crystal & symmetry & functional & plasma frequency [eV] \\
\hline
Ca$_3$HfNi$_2$ & C2/m & ML-r²SCAN+rVV10 & 2.35 \\
NbAgAuCu & I$\bar{4}$m2 & ML-DFT-r2SCAN & 3.56 \\